Machine-learning estimates, not calculations

## Nb (110) on HoHg (110)
ML-r2SCAN+rVV10 results
ideal work of separation (W_sep): 2.96 J m-2

## I4/mmm WSi2(101) on Fm-3m AcH2(111)
ML-r2SCAN+rVV10 results
ideal work of separation (W_sep): 1.81 J m-2

## Fe3Al2Si4 (001) on CaAgAs (0001)
ML-r2SCAN+rVV10 results
remark: this method failed a lab check: work of separation
ideal work of separation (W_sep): 1.27 J m-2

## tetragonal MoO2 (101) on Al (110)
ML-r2SCAN+rVV10 results
ideal work of separation (W_sep): 2.33 J m-2

## tetragonal GeO2 (100) on SnTe (100)
ML-r2SCAN+rVV10 results
ideal work of separation (W_sep): 0.55 J m-2

## V2AlC (0001) on YH2 (111)
ML-r2SCAN+rVV10 results
ideal work of separation (W_sep): 2.57 J m-2

## ZrIr3 (100) on TiRu (100)
ML-r2SCAN+rVV10 results
ideal work of separation (W_sep): 6.16 J m-2

## ZnGa2Te4 (001) on CuAlTe2 (001)
ML-r2SCAN+rVV10 results
ideal work of separation (W_sep): 0.82 J m-2

## TiC (100) on Rh2S3 (100)
ML-r2SCAN+rVV10 results
remark: this method failed a lab check: work of separation
ideal work of separation (W_sep): 1.67 J m-2

## AuSn (0001) on Hf2Te (001)
ML-r2SCAN+rVV10 results
ideal work of separation (W_sep): 1.44 J m-2

## hexagonal Co (10-10) on In (110)
ML-r2SCAN+rVV10 results
ideal work of separation (W_sep): 2.4 J m-2

## NiAl (110)–NbSi2 (0001) interface
ML-r2SCAN+rVV10 results
remark: this method has passed no lab check, and failed one on pairs that react
separation work: 3.46 J m-2